Output of a DFT surrogate for real and hypothetical materials (not calculations).

Compound; Space group; System; Functional; Surface energy [J/m²]
ordered CdSe0.5S0.5; Pnma; (101) facet; ML-r2SCAN meta-GGA; 0.34
Mg2HgCdS4; Pmn21; (010) facet; ML-r2SCAN meta-GGA; 0.41
BaGdGe3; Cmcm; (530) facet; ML-r2SCAN meta-GGA; 0.59
SrNa2F8; I422; (001) facet; ML-r2SCAN meta-GGA; 0.31